## Y5BiN6 (#12), point defect C_N
ML-r2SCAN with HSE06 band edges results
remark: further charges may be stable
(1+/0) CTL above the VBM: 0.3 eV

## CuMg2GaSe4 (#121), point defect In_Mg
ML-HSE06 results
remark: further charges may be stable
(1+/0) CTL above the VBM: 2.1 eV

## CdTe (#216), point defect Te_i
ML-HSE06 results
remark: further charges may be stable
(1+/0) CTL above the VBM: 0.4 eV

## Ba2GaO3 (#2), point defect O_i
ML-HSE06 results
remark: further charges may be stable
(1+/0) CTL above the VBM: 0.2 eV

## K5AuP2 (#194), point defect Ho_Au
ML-DD-RSH-CAM results
remark: further charges may be stable; 4f levels left out
(1+/0) CTL above the VBM: 1.1 eV

## Lu4Cu2O7 (#11), point defect V_O
ML-r2SCAN with HSE06 band edges results
remark: further charges may be stable
(1+/0) CTL above the VBM: 1.6 eV

## Cu3NbSe2S2 (#35), point defect Mg_Cu
ML-r2SCAN with HSE06 band edges results
remark: further charges may be stable
(1+/0) CTL above the VBM: 1.6 eV

## Cu2ZnSiSe4 (#2), point defect Mn_Cu
ML-r2SCAN with HSE06 band edges results
remark: further charges may be stable
(1+/0) CTL above the VBM: 1.6 eV